Estimated by a model fitted to DFT

4H-SiC, Mn_i–Si_C pair; surrogate hybrid DFT (HSE06) (remark: shallow levels aren't counted); charge-state transition level (1+/0) referenced to the VBM 2.47 eV
monoclinic HfO2 (space group P21/c, monoclinic), Co_i–Te_O pair; ML-estimated hybrid DFT (HSE06) (remark: shallow levels aren't counted); charge-state transition level (4+/3+) referenced to the VBM 1.44 eV
α-Al2O3, Ta_Al–Mg_Al pair; ML-estimated hybrid DFT (HSE06) (remark: shallow levels aren't counted); charge-state transition level (1+/0) referenced to the VBM 5.12 eV
diamond cubic Si (space group Fd-3m), B on Si's site next to Ga on Si's site; ML-predicted hybrid DFT (HSE06) (remark: shallow levels aren't counted); charge-state transition level (1−/2−) referenced to the VBM 0.44 eV